V₂C/AlP(110) contact | ML-r²SCAN | specific interfacial energy: 1.6 J/m²
triclinic ordered Cs₀.₁₂₅K₀.₈₇₅O₂ (P1, no. 1) | ML-r²SCAN (remark: without LO-TO splitting) | highest-frequency Γ mode without LO–TO splitting: 1170 cm⁻¹
P63/mmc Ti(0001) on Fd-3m La2Zr2O7(110) | ML-r2SCAN+rVV10 (remark: this method failed a lab check) | W_sep: 1.7 J/m²
RuZn₃/InGaAs₂(001) contact | ML-r2SCAN with HSE06 band edges (remark: this method failed a lab check) | n-type Schottky barrier: -0.1 eV
triclinic C₁₆H₁₇F₃N₂O₂ (P-1, no. 2), palladium-for-fluorine substitution | ML-HSE (remark: further charges may be stable) | trap level E_t − E_v (0/-): 2.9 eV
hexagonal C2 Ga1 Zr3 (P6₃/mmc, no. 194), zirconium vacancy migration, path: the easiest | ML-r2SCAN on a learned potential's paths | migration energy: 3.1 eV
triclinic Al6 Mg5 O14 (P-1, no. 2) | ML-r²SCAN | bulk modulus K: 188 GPa
Y12Hf10As17 (I-43d), As and Y on each other's sites, charge: 0 | ML-r2SCAN+rVV10 | formation energy of a close antisite pair: 4.7 eV
Mg3Mn5N4O (Pmma) | ML-r²SCAN | direction-averaged coefficient of linear thermal expansion (CLTE) at room temperature: 11 10⁻⁶/K
monoclinic MoO₂(HAsO₄)·H₂O (P2₁/m, no. 11) | ML-r2SCAN+rVV10 | hole effective mass m_p*: 6 m₀
SrSnSi3O9 (P-6c2) | ML-r2SCANh (remark: without LO-TO splitting) | highest-frequency Γ mode without LO–TO splitting: 1144 cm⁻¹
BePt4S5 (I-4m2), neutral Be vacancy, Be-rich | ML-r2SCAN+rVV10 | formation enthalpy: 3.5 eV
trigonal Fe3 Li2 Sn1 (P-3m1, no. 164), (01-11) surface | ML-r2SCAN+rVV10 | E_vac − E_F: 3.4 eV
orthorhombic Al1 Co1 Hf8 Si14 Y16 (Cmmm, no. 65) | ML-r²SCAN | ω_p: 1.6 eV
amorphous iron-tantalum-iridium (70 at.% Fe, 22 at.% Ta and 8 at.% Ir) | ML-r²SCAN (remark: a learned potential made the glass) | formation energy per atom (E_form): 0.1 eV atom⁻¹
glassy germanium-antimony-selenium (56 at.% Ge, 23 at.% Sb and 21 at.% Se) | ML-r²SCAN (remark: a learned potential made the glass) | static k value: 27